Estimated by a model fitted to DFT

Calculations on Pd(111) on LaPO4(001) (monazite structure) with surrogate r²SCAN+rVV10 (remark: this method failed a lab check: a work of adhesion's change between two substrates) yield a work of interfacial separation per unit area of 0.9 J m⁻².

Calculations on Bi(0001) on NaF(110) (rock salt structure) with surrogate r²SCAN+rVV10 (remark: this method failed a lab check: a work of adhesion's change between two substrates) yield a work of interfacial separation per unit area of 0.2 J m⁻².